Predictions of a model fitted to DFT (not simulated directly)

With ML-r²SCAN+rVV10, we obtain for P-4m2 InGaP2(100) [zincblende (110)] on Cmcm InVO4(112), fit 3 a shortest film–substrate distance of 1.9 Å.